These calculated values have been blurred a little, so none is exact

At the approximate HSE06 level, vacancy-assisted diffusion of substitutional Sc on Hf sites in hafnium(IV) oxide (HfO2) (Pca21) (polar orthorhombic, net charge -5) (remark: The guest and the vacancy have formal charges of one sign, so they may repel, and be kept together only by the definition; The r2SCAN search in 96 sites also met a path whose top is at only about 2.2 eV) shows a migration barrier Em in the [0 0 1] direction of 2.88 eV. According to approximate r2SCAN, interstitial P (P_i) diffusion in diindium trioxide (In2O3) (Ia-3) (bixbyite, net charge +5) (remark: r2SCAN's barrier changed by -0.57 eV from the smaller supercell to the larger, so it may not be converged in the cell's size) has an E_mig for 3D diffusion of 2.48 eV. At the approximate r2SCAN level, interstitial S (S_i) diffusion in gallium monophosphide (GaP) (net charge 0) shows an E_mig for 3D diffusion of 0.73 eV. According to approximate r2SCAN, interstitial Ni (Ni_i) diffusion in aluminum(III) oxide (Al2O3) (C2/m) (θ-phase, doubly positive, unpaired electrons: 2) has a migration barrier Em in the [0 1 0] direction of 0.45 eV. At the approximate HSE06 level, interstitial Fe (Fe_i) diffusion in magnesium monoxide (MgO) (net charge 0, unpaired electrons: 2) shows an E_mig for 3D diffusion of 0.49 eV. According to approximate r2SCAN, vacancy-assisted diffusion of substitutional Si on Rh sites in elemental rhodium (Rh) has an E_mig for 3D diffusion of 1.56 eV. At the approximate r2SCAN level, vacancy-assisted diffusion of substitutional Li on Zn sites in zinc telluride (ZnTe) (triply negative) (remark: The guest and the vacancy have formal charges of one sign, so they may repel, and be kept together only by the definition) shows an E_mig for 3D diffusion of 1.19 eV.